Surrogate-model predictions

ML-estimated HSE06 predicts that the Sc_C-Ti_Si complex in 4H-SiC has an energy released by the reaction Sc_C(0) + Ti_Si(0) → Sc_C–Ti_Si(0) of 0.91 eV.
ML-estimated HSE06 predicts that a complex of a Be atom at an interstitial site and interstitial Na in alpha-quartz SiO2 (P3221) (remark: shallow levels aren't counted) has a transition level above valence band (+3/+1) of 3.75 eV.
ML-HSE06 predicts that a complex of the Be-on-In substitution and the Nb-on-In substitution at nearest-neighbour separation in bixbyite In2O3 has a charge-neutral pair binding energy of 2.49 eV.
ML-estimated HSE06 predicts that a Cd atom occupying a Hf site paired with a Zr_Hf substitution in hafnon (HfSiO4) (remark: shallow levels aren't counted) has a +1/0 thermodynamic level (from VBM) of 0.11 eV.
estimated r2SCAN gives Cr atom at an interstitial site, q = +2 in ZnSe (zinc-blende) a kinetic barrier to long-range diffusion of 0.74 eV.
surrogate HSE06 predicts that one Li atom in an interstitial position as a nearest neighbour of the Ag-on-Si substitution in SiGe, ordered as zinc blende (the real alloy is random) (remark: shallow levels aren't counted) has a transition level above valence band (0/-1) of 0.52 eV.
estimated HSE06 gives S in interstitial configuration [+2] in θ-Al2O3 a migration barrier of 0.8 eV.
ML-predicted HSE06 predicts that Sc occupying one Si site with a single Sr atom replacing Si as its nearest neighbour in beta-Si3N4 (P63/m) has a complex binding energy, Sc_Si(0) + Sr_Si(+1) → Sc_Si–Sr_Si(+1) of 0.97 eV.